Within ML-r²SCAN+rVV10 with HSE06 band edges, a face-centered cubic Au(110)/orthorhombic KO(111) stack (remark: this method failed a lab check) is found to have an n-type SBH of 3.36 eV.
C9H14EuN3O10S3 (space group P-1) was studied in ML-r²SCAN+rVV10, where its electron effective mass m* equals 21.5 m_0.
In0.125Ga0.875N/In0.0625Ga0.9375N on GaN(10−10) was studied in ML-HSE06 + spin-orbit coupling (remark: this method failed a lab check), where its VBO (In0.125Ga0.875N relative to In0.0625Ga0.9375N) equals 0.07 eV.
Within ML-HSE06, Co on Cu's site in Cu2CdGeTe2Se2 (space group Fmm2) (remark: further charges may be stable) is found to have a (+1/0) thermodynamic transition level above the valence band edge of 0.44 eV.
Ag2Zn5Ca (space group Immm) was studied in ML-r2SCAN, where its bulk modulus B equals 68 GPa.
Within ML-r²SCAN+rVV10, C10H5FO3 (space group P-1) is found to have a formation energy per atom of -0.34 eV/atom.
Within ML-r2SCAN, the (102) surface of HfBeAgSe3 (space group P4/nmm) is found to have a vacuum work function of 4.34 eV.
Within ML-r2SCAN, a (0 3 1) slab of B3Ta13 (space group Amm2) is found to have a surface energy σ of 2.99 J/m².